Formula, Symmetry, Method, K0 [GPa]
LiAgIn2O4, P2/m, ML-r2SCAN+rVV10, 118
cubic CaCoTa3, Pm-3m, ML-r2SCAN, 118
tetragonal Y6Ti2Sn3Ge3Ir2Pd2, P4mm, ML-r2SCAN, 99
monoclinic Ca2PtCu3Sn4, Pm, ML-r2SCAN, 76
tetragonal Y3MnPd12, P4/mmm, ML-r2SCAN, 141
tetragonal Hf3Ru2Zn, P4/mmm, ML-r2SCAN, 172
tetragonal Ta9Ni3N2O21, P-4m2, ML-r2SCAN, 220
tetragonal Mn3CuAg6, P4/mmm, ML-r2SCAN, 102
orthorhombic BaSr2Al2Sn2, Immm, ML-r2SCAN, 37.5
orthorhombic BaPdSb3, Cmcm, ML-r2SCAN, 60
tetragonal Zr6Mo2N, P4_2/mnm, ML-r2SCAN, 143
MgPt2Zn, I4/mmm, ML-r2SCAN, 168